Learned estimates of DFT results for known or invented materials.

Task: estimate the ML-DFT (r2SCAN) result for an amorphous SiO2/HfO2 stack with an oxide layer whose cations are 75% promethium and 25% dysprosium (remark: a learned potential made the glass; this method failed a lab check; the HfO2 is largely crystalline).
Answer: threshold shift -0.515 V

Task: estimate the ML-DFT (r2SCAN) result for amorphous SiO2/HfO2 with an oxide layer of 50% Lu and 50% Gd (remark: a learned potential made the glass; this method failed a lab check; the HfO2 is largely crystalline).
Answer: threshold shift -0.344 V

Task: estimate the ML-DFT (r2SCAN) result for an amorphous SiO2/HfO2 stack with an oxide layer whose cations are 50% lutetium and 50% titanium (remark: a learned potential made the glass; this method failed a lab check; the HfO2 is largely crystalline).
Answer: threshold shift -0.091 V

Q: What does ML-DFT (r2SCAN) give for an amorphous SiO2/HfO2 stack with an oxide layer whose cations are 75% boron and 25% niobium (remark: a learned potential made the glass; this method failed a lab check; the HfO2 is largely crystalline)?
A: The threshold shift is -0.137 V.

Task: estimate the ML-DFT (r2SCAN) result for amorphous SiO2/HfO2 with an oxide layer of 75% Nb and 25% Ti (remark: a learned potential made the glass; this method failed a lab check; the HfO2 is largely crystalline).
Answer: threshold shift -0.199 V

Task: estimate the ML-DFT (r2SCAN) result for amorphous SiO2/HfO2 with an oxide layer of 75% V and 25% Mo (remark: a learned potential made the glass; this method failed a lab check; the HfO2 is largely crystalline).
Answer: threshold shift -0.239 V

Q: What does ML-DFT (r2SCAN) give for amorphous SiO2/HfO2 with an oxide layer of Tm (remark: a learned potential made the glass; this method failed a lab check; the HfO2 is largely crystalline)?
A: The threshold shift is -0.244 V.

Q: What does ML-DFT (r2SCAN) give for an amorphous SiO2/HfO2 stack with an oxide layer whose cations are 75% holmium and 25% vanadium (remark: a learned potential made the glass; this method failed a lab check; the HfO2 is largely crystalline)?
A: The threshold shift is -0.262 V.

Q: What does ML-DFT (r2SCAN) give for an amorphous SiO2/HfO2 stack with an oxide layer whose cations are 75% vanadium and 25% scandium (remark: a learned potential made the glass; this method failed a lab check; the HfO2 is largely crystalline)?
A: The threshold shift is -0.181 V.

Q: What does ML-DFT (r2SCAN) give for an amorphous SiO2/HfO2 stack with an oxide layer whose cations are 75% vanadium and 25% cerium (remark: a learned potential made the glass; this method failed a lab check; the HfO2 is largely crystalline)?
A: The threshold shift is -0.356 V.

Q: What does ML-DFT (r2SCAN) give for an amorphous SiO2/HfO2 stack with an oxide layer whose cations are 75% dysprosium and 25% lithium (remark: a learned potential made the glass; this method failed a lab check; the HfO2 is largely crystalline)?
A: The threshold shift is -0.568 V.

Q: What does ML-DFT (r2SCAN) give for amorphous SiO2/HfO2 with an oxide layer of 50% W and 50% Nb (remark: a learned potential made the glass; this method failed a lab check; the HfO2 is largely crystalline)?
A: The threshold shift is -0.211 V.

Q: What does ML-DFT (r2SCAN) give for an amorphous SiO2/HfO2 stack with an oxide layer whose cations are 50% carbon and 50% tantalum (remark: a learned potential made the glass; this method failed a lab check; the HfO2 is largely crystalline)?
A: The threshold shift is -0.405 V.

Task: estimate the ML-DFT (r2SCAN) result for amorphous SiO2/HfO2 with an oxide layer of B (remark: a learned potential made the glass; this method failed a lab check; the HfO2 is largely crystalline).
Answer: threshold shift -0.140 V

Task: estimate the ML-DFT (r2SCAN) result for amorphous SiO2/HfO2 with an oxide layer of Po, at 3.6×10¹⁴ cations/cm² (remark: a learned potential made the glass; this method failed a lab check; the HfO2 is largely crystalline).
Answer: threshold shift -0.844 V

Task: estimate the ML-DFT (r2SCAN) result for amorphous SiO2/HfO2 with an oxide layer of 50% Na and 50% V (remark: a learned potential made the glass; this method failed a lab check; the HfO2 is largely crystalline).
Answer: threshold shift -1.096 V